Machine-learning estimates, not calculations

{"compound": "alpha-quartz SiO2", "space_group": "P3221", "system": "Ag on Si's site next to As on Si's site", "method": "surrogate HSE06 hybrid DFT", "remark": "shallow levels aren't counted", "transition level above valence band (+1/0) [eV]": 0.96}
{"compound": "A-La₂O₃", "system": "complex of a Sc atom occupying a La lattice site and a B atom occupying a La lattice site", "method": "estimated HSE06 hybrid DFT", "remark": "shallow levels aren't counted", "transition level above valence band (0/-2) [eV]": 4.67}
{"compound": "4H-SiC", "space_group": "P6₃mc", "system": "complex of a Nb atom occupying a Si lattice site and a N atom occupying a Si lattice site", "method": "ML-HSE06 hybrid DFT", "remark": "shallow levels aren't counted", "transition level above valence band (+2/+1) [eV]": 1.2}
{"compound": "HfO2", "space_group": "Pca21", "system": "Ti on Hf's site next to interstitial Cu", "method": "surrogate HSE06 hybrid DFT", "remark": "shallow levels aren't counted", "transition level above valence band (-2/-3) [eV]": 5.39}
{"compound": "alpha-Al2O3", "space_group": "R-3c", "system": "Li on Al's site next to interstitial Ni", "method": "estimated HSE06 hybrid DFT", "remark": "shallow levels aren't counted", "transition level above valence band (-1/-2) [eV]": 5.46}
{"compound": "monoclinic ZrO₂", "space_group": "P2₁/c", "system": "complex of a Be interstitial defect and a Ga atom occupying a Zr lattice site", "method": "estimated HSE06 hybrid DFT", "remark": "shallow levels aren't counted", "transition level above valence band (-1/-2) [eV]": 5.18}
{"compound": "beta-Si3N4", "space_group": "P63/m", "system": "C on N's site next to Li on Si's site", "method": "estimated HSE06 hybrid DFT", "remark": "shallow levels aren't counted", "transition level above valence band (-1/-2) [eV]": 2.24}
{"compound": "wurtzite GaN", "system": "complex of a Co interstitial defect and an O atom occupying a N lattice site", "method": "ML-HSE06 hybrid DFT", "remark": "shallow levels aren't counted", "transition level above valence band (+3/+2) [eV]": 0.66}
{"compound": "monoclinic Ga₂O₃", "system": "complex of a Te atom occupying an O lattice site and a Cu atom occupying a Ga lattice site", "method": "estimated HSE06 hybrid DFT", "remark": "shallow levels aren't counted", "transition level above valence band (+4/+2) [eV]": 1.07}
{"compound": "rutile GeO₂", "space_group": "P4₂/mnm", "system": "complex of a Na interstitial defect and a N atom occupying an O lattice site", "method": "surrogate HSE06 hybrid DFT", "remark": "shallow levels aren't counted", "transition level above valence band (+1/0) [eV]": 1.63}
{"compound": "h-BN", "space_group": "P6₃/mmc", "system": "complex of a missing B atom and a Ca atom occupying a B lattice site", "method": "ML-predicted HSE06 hybrid DFT", "remark": "shallow levels aren't counted", "transition level above valence band (0/-1) [eV]": 2.33}
{"compound": "bixbyite In2O3", "space_group": "Ia-3", "system": "Al on In's site next to K on In's site", "method": "ML-predicted HSE06 hybrid DFT", "remark": "shallow levels aren't counted", "transition level above valence band (-1/-2) [eV]": 1.45}
{"compound": "cubic InP", "space_group": "F-43m", "system": "complex of a Na atom occupying an In lattice site and a Mn atom occupying an In lattice site", "method": "estimated HSE06 hybrid DFT", "remark": "shallow levels aren't counted", "transition level above valence band (-2/-3) [eV]": 1.17}
{"compound": "HfZrO₄", "space_group": "Pc", "system": "complex of an Y atom occupying a Zr lattice site and a Sc atom occupying a Zr lattice site, an ordered alloy", "method": "ML-predicted HSE06 hybrid DFT", "remark": "shallow levels aren't counted", "transition level above valence band (0/-2) [eV]": 1.18}
{"compound": "wurtzite AlN", "space_group": "P6₃mc", "system": "complex of a S atom occupying a N lattice site and a La atom occupying an Al lattice site", "method": "estimated HSE06 hybrid DFT", "remark": "shallow levels aren't counted", "transition level above valence band (+1/0) [eV]": 5.11}
{"compound": "MgO", "space_group": "Fm-3m", "system": "C on O's site next to Sn on Mg's site", "method": "ML-estimated HSE06 hybrid DFT", "remark": "shallow levels aren't counted", "transition level above valence band (+4/+2) [eV]": 1.36}